# Predictions of a model fitted to DFT (not simulated directly)

formula  symmetry  functional  formation energy from the elements [eV/atom]
Cu2 Ni2 Pd3 Ta8 Zn3  Imm2, #44  ML-r2SCAN meta-GGA  -0.18
Cd1 Cs1 F6 Rh1  Imma, #74  ML-r2SCAN+D4  -2.35
Rh5CuGa6  P-3m1  ML-r2SCAN+rVV10  -0.59
Ga4 N5 Sc1  I-4, #82  ML-r2SCAN meta-GGA  -0.84
Fr1 O3 Rb1 Se1  P-3m1, #164  ML-r2SCAN meta-GGA  -1.58
CrTi6Nb3O20  C2  ML-HSE06 hybrid DFT  -2.99
SrCaIn4O8  P21/c  ML-HSE06 hybrid DFT  -1.99
Ca4 La3 Rh6 Sc2  P4/nmm, #129  ML-r2SCAN meta-GGA  -0.61
Bi7 In6 Mg1 Sn6 Sr3  C2/m, #12  ML-r2SCAN meta-GGA  -0.23
Mn1 Ni14 Ta1  P-421m, #113  ML-r2SCAN meta-GGA  -0.10
Ca2 Ga1 Pd3 Pt2  Cm, #8  ML-r2SCAN meta-GGA  -0.77
AlZn9Ga2Sb9  I4/mmm  ML-r2SCAN+rVV10  0.02
Ca1 K3 O6 Pu2  C2/m, #12  ML-r2SCAN+U  -2.78
Ir1 P1 Tl1  Pmn21, #31  ML-HSE06 hybrid DFT  -0.26
Sr3Ca9Sc4P12  R3c  ML-r2SCAN+rVV10  -1.38
Au9 Ba4 Sn13  P-6m2, #187  ML-r2SCAN meta-GGA  -0.46
Al2 Bi2 Si1  P4/mmm, #123  ML-r2SCAN meta-GGA  0.21
Ce1 Ge1 Li2 Se4  P2/m, #10  ML-r2SCAN+rVV10  -1.29
Be1 Re1 Ta1  Cmcm, #63  ML-r2SCAN meta-GGA  -0.31
Br1 Ge1 I2 Rb1  Cm, #8  ML-r2SCAN+rVV10  -0.97
Co1 Sb2 Y1  P4/nmm, #129  ML-r2SCAN meta-GGA  -0.62
Mg4 Nb5 Sn5 Ti6  Pmmn, #59  ML-r2SCAN meta-GGA  -0.26
Al3 Ni1 Si2 Ti3  P-62m, #189  ML-r2SCAN meta-GGA  -0.60
Ag2 Cu1 O7 P2  C2/c, #15  ML-r2SCAN meta-GGA  -1.60